formula, method, remark, hole barrier from the first layer into the second [eV]
GaAs/AlAsSb (Sb content 6.25%) heterojunction grown on AlAs(001), ML-HSE06 + spin-orbit coupling, this method failed a lab check, 0.44
GaSb/AlAsSb (Sb content 62.5%) heterojunction grown on GaSb(001), ML-HSE06 + spin-orbit coupling, this method failed a lab check, 0.56